Q: What does ML-r2SCAN+rVV10 with HSE06 band edges give for iron platinum (100) on scandium nitride (100) (remark: this method failed a lab check)?
A: The electron barrier is 0.04 eV.

Q: What does ML-r2SCAN+rVV10 give for amorphous As57Ta32La11 oxide (remark: a learned potential made the glass)?
A: The formation energy is -2.32 eV/atom.

Task: estimate the ML-r2SCAN result for TiZr3O8 in P-1, #2.
Answer: electronic permittivity by r2SCAN 5.24

Q: What does ML-HSE06+SOC give for the In0.1875Al0.125Ga0.6875As0.125P0.875/Al0.875Ga0.125As0.625Sb0.375 heterojunction grown on GaAs(110) (remark: this method failed a lab check)?
A: The electron barrier from the first layer into the second is -0.28 eV.

Task: estimate the ML-r2SCAN result for a neutral vacant Pd site in Bi12Sb4IrPd11 in P-6m2, #187 (under palladium-rich conditions).
Answer: formation energy 0.49 eV

Q: What does ML-r2SCAN give for Sr3CdO4 in I4/mmm, #139?
A: The electronic permittivity by r2SCAN is 4.00.

Q: What does ML-r2SCAN give for Ca10YGa2Cu2Ru3 in P4/mmm, #123?
A: The formation energy is -0.12 eV per atom.

Task: estimate the ML-r2SCAN result for Sr3GeO4(210) surface in Pa-3, #205.
Answer: ionization potential 3.31 eV

Task: estimate the ML-r2SCAN+rVV10 with HSE06 band edges result for antimony trioxide (100) with a silver(001) overlayer.
Answer: electron barrier 0.96 eV

Task: estimate the ML-r2SCAN result for BaHfN2(10-17) surface in R-3m, #166 (from the bulk band edges).
Answer: ionization potential 2.02 eV

Q: What does ML-HSE06 give for F on S's site in BeS in F-43m (remark: further charges may be stable)?
A: The transition level above valence band (0/-1) is 3.85 eV.

Q: What does ML-r2SCAN give for potassium yttrium polyphosphate (KYP4O12) in P1, #1 (remark: without LO-TO splitting)?
A: The highest zone-center phonon frequency is 1310 cm⁻¹.